{"formula": "trigonal Sr3MnSi2O8", "sg": "P-3m1, trigonal", "case": "(10-10)-oriented surface, from the bulk band edges", "xc": "ML-HSE06", "ionization potential [eV]": 4.4}
{"formula": "amorphous 31.6Al2O3–61.8TiO2–6.6WO3 (mol%)", "xc": "ML-r²SCAN with HSE06's shift", "remark": "a learned potential made the glass; this method failed a lab check", "predicted Tauc gap [eV]": 4.1}
{"formula": "amorphous 55Ta2O5–23.3TiO2–21.7SrO (mol%)", "xc": "ML-r²SCAN+rVV10", "remark": "a learned potential made the glass", "Young's modulus [GPa]": 87}
{"formula": "monoclinic SrN2Sn2", "sg": "C2/m, monoclinic", "case": "(221)-oriented surface", "xc": "an ML model of the study of adsorption in HSE06 (starting from r²SCAN's structures)", "adsorption energy of H by HSE06 [eV]": -0.5}
{"formula": "a-W0.66Sc0.34O0.996N0.996", "xc": "ML-r²SCAN+rVV10", "remark": "a learned potential made the glass", "Young's modulus [GPa]": 111}
{"formula": "trigonal VMn3Al2N2", "sg": "P3m1, trigonal", "xc": "ML-r2SCAN", "shear modulus [GPa]": 105}
{"formula": "tetragonal Ni3Pt4", "sg": "I4/mmm, tetragonal", "xc": "ML-r2SCAN", "plasma frequency [eV]": 6.2}
{"formula": "orthorhombic Ca4Ga10Ni5Rh4", "sg": "Pnma, orthorhombic", "xc": "ML-r2SCAN", "plasma frequency [eV]": 2.6}
{"formula": "amorphous Ta0.6Zr0.4O2.3 on single-layer WS2", "xc": "ML-r²SCAN with hybrid band edges", "remark": "a learned potential made the glass; this method failed a lab check", "electron barrier [eV]": 0.9}
{"formula": "amorphous Hf51Fe21Zr18Ti10 oxide", "xc": "ML-r²SCAN+rVV10", "remark": "a learned potential made the glass", "formation energy [eV/atom]": -3.4}
{"formula": "monoclinic SrV4O8", "sg": "C2/m, monoclinic", "case": "(10-1)-oriented surface", "xc": "ML-RPBE", "adsorption energy of H by RPBE [eV]": 0.1}
{"formula": "orthorhombic Sr3GaSb3", "sg": "Cmce, orthorhombic", "case": "La_Sr defect, in the growth limit that most favours this defect", "xc": "ML-r²SCAN+rVV10 with HSE06 band edges", "remark": "further charges may be stable", "formation energy with Fermi level in mid gap [eV]": 0.3}
{"formula": "Fm-3m Au(110) on Pnma NdRhO3(100)", "xc": "ML-r²SCAN+rVV10 with HSE06 band edges", "remark": "this method failed a lab check; 4f levels left out", "electron barrier [eV]": 1.2}
{"formula": "monoclinic C6H10CdN4O8S2", "sg": "P2_1/c, monoclinic", "case": "(100)-oriented surface", "xc": "ML-r²SCAN+rVV10", "surface energy [J/m2]": 0.3}
{"formula": "tetragonal Fe2AtO6", "sg": "P4_2/mnm, tetragonal", "xc": "ML-r²SCAN+U", "predicted band gap [eV]": 0.0}
{"formula": "BiGeSe4", "sg": "P2/c", "case": "(100) surface, from the bulk band edges", "xc": "ML-HSE06", "ionization potential [eV]": 5.9}